We used a machine-learned model to estimate what the named method would give for every value below; these are not calculations or measurements. Some random noise has been added.

We report the ML-HSE06 binding energy for a defect pair in SiGe with the Ru_Si substitutional defect next to one Ca atom in place of a host Si atom (remark: all defects neutral) as 1.0 eV.
ML-HSE06 | a substitutional Cu atom and substitutional Co on neighbouring sites in silicon | neutral-state binding energy | 0.5 eV
Turning to a single Li interstitial held at a vacancy with four B on neighbouring lattice sites in Si (remark: all defects neutral), the ML-HSE06 interstitial-to-cluster binding energy amounts to 1.78 eV.
Our ML-HSE06 estimate of the neutral binding energy (referenced to the two isolated neutral defects, positive if pairing is favoured) for Br substituting for Si and the B_Si substitutional defect on neighbouring sites in SiGe is 1.14 eV.
The complex binding energy (sum of the two neutral formation energies minus that of the neutral pair) that ML-HSE06 assigns to an interstitial Co atom in the first coordination shell of an extra S atom between lattice sites in SiGe (F-43m) is 1.5 eV.
As for Ge containing Co substituting for Ge and a substitutional H atom as nearest neighbours, the defect-pair binding energy (all species neutral, positive for attraction) with ML-HSE06 comes out at 1.0 eV.
For the binding energy of the added interstitial of one Pt atom in an interstitial position trapped by the vacancy-centred In2V cluster in Ge (remark: all defects neutral), ML-HSE06 yields 2.86 eV.
The predicted neutral binding energy (referenced to the two isolated neutral defects, positive if pairing is favoured) for Al at an interstitial site as a nearest neighbour of Mg occupying one Ge site in Ge (Fd-3m), using ML-HSE06, is about 2.3 eV.
With exchange and correlation described by ML-HSE06, the interstitial binding energy (relative to the existing neutral cluster and a distant neutral interstitial, positive if bound) for the defect in silicon made by adding the Pd_i defect to a vacancy decorated with four Mg on adjacent substitutional sites is 2.60 eV.
[ML-HSE06] The pair binding energy for one Br atom in place of a host Ge atom with an extra Na atom between lattice sites as its nearest neighbour in SiGe, ordered as zinc blende (the real alloy is random) (remark: all defects neutral) is 1.5 eV.
For the 1NN complex of a single La atom replacing Ge with Co substituting for Si in SiGe, ordered as zinc blende (the real alloy is random) (remark: all defects neutral), the binding energy expected from ML-HSE06 is 1.89 eV.
We report the ML-HSE06 stepwise interstitial binding energy for the S2V cluster in Ge with the Al_i defect attached (remark: all defects neutral) as about 4.1 eV.
The neutral-pair binding energy (positive when the pair is more stable than its separate neutral parts) that ML-HSE06 assigns to vanadium occupying one Si site directly beside B at a site normally held by Ge in SiGe is 1.6 eV.
